Surrogate-model predictions

{"formula": "4H-SiC", "case": "diffusing Nb interstitials with charge +3", "xc": "ML-estimated HSE06", "migration barrier [eV]": 2.61}
{"formula": "HfO2", "sg": "Pca21", "case": "Mg_Hf-Ni_Hf pair", "xc": "ML-predicted HSE06", "energy lowering upon pairing, Mg_Hf(0) + Ni_Hf(0) → Mg_Hf–Ni_Hf(0) [eV]": 1.36}